Learned estimates of DFT results for known or invented materials:

KTaO₃/Ca₀.₅Pb₀.₅SnO₃ heterostructure, pseudomorphic on GdScO₃(001) | an ML model of a dielectric-dependent hybrid + spin-orbit coupling (remark: this method failed a lab check) | CBO (second layer relative to the first layer): 0.47 eV
KTa₀.₇₅Nb₀.₂₅O₃/SrHfO₃ heterostructure, pseudomorphic on LaGa₀.₂₅Sc₀.₇₅O₃(001) | an ML model of a dielectric-dependent hybrid + spin-orbit coupling (remark: this method failed a lab check) | CBO (second layer relative to the first layer): 2.63 eV
β-AlIn₀.₅Ga₀.₅O₃/β-(Al₀.₃₇₅Ga₀.₆₂₅)₂O₃ heterostructure, pseudomorphic on β-Al₀.₂₅Ga₁.₇₅O₃(010) | an ML model of a dielectric-dependent hybrid + spin-orbit coupling (remark: this method failed a lab check) | CBO (second layer relative to the first layer): 0.79 eV
La₀.₅Bi₀.₅Ga₀.₅Y₀.₅O₃/PbHfO₃ heterostructure, pseudomorphic on CaSnO₃(001) | an ML model of a dielectric-dependent hybrid + spin-orbit coupling (remark: this method failed a lab check) | CBO (second layer relative to the first layer): -0.76 eV
KTa₀.₇₅Nb₀.₂₅O₃/Ba₀.₅Ca₀.₅Hf₀.₇₅Ti₀.₂₅O₃ heterostructure, pseudomorphic on KTa₀.₅Nb₀.₅O₃(001) | an ML model of a dielectric-dependent hybrid + spin-orbit coupling (remark: this method failed a lab check) | CBO (second layer relative to the first layer): 1.09 eV
Ba₀.₅Sr₀.₅ZrO₃/PbHfO₃ heterostructure, pseudomorphic on SrZrO₃(001) | an ML model of a dielectric-dependent hybrid + spin-orbit coupling (remark: this method failed a lab check) | CBO (second layer relative to the first layer): -0.98 eV
Sr₀.₅Ca₀.₅Hf₀.₂₅Sn₀.₇₅O₃/CaHfO₃ heterostructure, pseudomorphic on PrScO₃(001) | an ML model of a dielectric-dependent hybrid + spin-orbit coupling (remark: this method failed a lab check) | CBO (second layer relative to the first layer): 1.55 eV
NaTa₀.₇₅Nb₀.₂₅O₃/KNbO₃ heterostructure, pseudomorphic on KTa₀.₇₅Nb₀.₂₅O₃(001) | an ML model of a dielectric-dependent hybrid + spin-orbit coupling (remark: this method failed a lab check) | CBO (second layer relative to the first layer): -0.71 eV
YScO₃/AgTaO₃ heterostructure, pseudomorphic on KTaO₃(001) | an ML model of a dielectric-dependent hybrid + spin-orbit coupling (remark: this method failed a lab check) | CBO (second layer relative to the first layer): -2.69 eV
PbSnO₃/BaZrO₃ heterostructure, pseudomorphic on Ba₀.₅Pb₀.₅SnO₃(001) | an ML model of a dielectric-dependent hybrid + spin-orbit coupling (remark: this method failed a lab check) | CBO (second layer relative to the first layer): 1.55 eV
SrHfO₃/KTa₀.₇₅Nb₀.₂₅O₃ heterostructure, pseudomorphic on LSAT(001) | an ML model of a dielectric-dependent hybrid + spin-orbit coupling (remark: this method failed a lab check) | CBO (second layer relative to the first layer): -2.67 eV
KNbO₃/La₀.₅Y₀.₅Al₀.₂₅Lu₀.₇₅O₃ heterostructure, pseudomorphic on SrTiO₃(001) | an ML model of a dielectric-dependent hybrid + spin-orbit coupling (remark: this method failed a lab check) | CBO (second layer relative to the first layer): 3.95 eV
Sr₀.₅Pb₀.₅HfO₃/BaHf₀.₇₅Ge₀.₂₅O₃ heterostructure, pseudomorphic on YScO₃(001) | an ML model of a dielectric-dependent hybrid + spin-orbit coupling (remark: this method failed a lab check) | CBO (second layer relative to the first layer): 0.78 eV
LaAl₀.₅Lu₀.₅O₃/YSc₀.₅Lu₀.₅O₃ heterostructure, pseudomorphic on YInO₃(001) | an ML model of a dielectric-dependent hybrid + spin-orbit coupling (remark: this method failed a lab check) | CBO (second layer relative to the first layer): 0.19 eV
LaScO3/Ba0.5Pb0.5HfO3 on SrHfO3(001) | an ML model of a dielectric-dependent hybrid + spin-orbit coupling (remark: this method failed a lab check) | CBO (second layer relative to the first layer): -1.46 eV
KTaO₃/La₀.₅Bi₀.₅GaO₃ heterostructure, pseudomorphic on Ba₀.₅Sr₀.₅HfO₃(001) | an ML model of a dielectric-dependent hybrid + spin-orbit coupling (remark: this method failed a lab check) | CBO (second layer relative to the first layer): 0.79 eV